Approximate values: calculated results with some random noise added.

We report the approximate r²SCAN energy barrier for migration along [0 1 0] for interstitial zinc (Zn$_\text{i}$) diffusion in θ-aluminium oxide (C2/m, net charge 0) as 1.20 eV.
The approximate r²SCAN number for the energy barrier for three-dimensional migration of interstitial boron (B$_\text{i}$) diffusion in fcc nickel (Fm$\bar{3}$m) is 2.00 eV.
Approximate HSE06 puts the energy barrier for three-dimensional migration for interstitial silicon (Si$_\text{i}$) diffusion in rhombohedral lanthanum aluminum oxide (R$\bar{3}$c, net charge 0) (remark: r2SCAN's barrier changed by -0.34 eV from the smaller supercell to the larger, so it may not be converged in the cell's size) at 1.59 eV.
For interstitial platinum (Pt$_\text{i}$) diffusion in orthorhombic yttrium(III) fluoride (Pnma, net charge 0), we find the approximate HSE06 energy barrier for migration along [0 1 0] to be about 0.9 eV.
